README: all listed values are machine-learned estimates of what the stated method would give and should not be cited as calculations or measurements. Some random noise has been added.

Using ML-estimated HSE, we find that the pair binding energy (neutral charge states, negative if unbound) for the S monovacancy and one Ta atom adsorbed on the sheet in adjacent positions in the ML WS2 lattice is 2.4 eV.
The predicted relaxed separation work for the interface between Au (111) and wurtzite-structured BeO (11-20) containing 1.2e15 Zr atoms per square centimetre (remark: not checked against measurements), using ML-estimated r²SCAN, is 1.8 J/m2.
Note on the Ru (0001)/tugarinovite-structured MoO2 (-101) interface after the addition of 0.62 ML of Zr (remark: this method has passed no lab check, and failed one on pairs that react): work of separation (relaxed separated slabs minus the joined interface, per unit area, with the impurity on its preferred side) with ML-estimated r2SCAN+rVV10 is about 3.9 J/m2.
When a Mn–Ru defect pair (Mn_i–Ru_Si) in elemental silicon-I is treated with ML-estimated HSE, the binding energy (energy released on pairing) for neutral pair from neutral constituents is 1.9 eV.
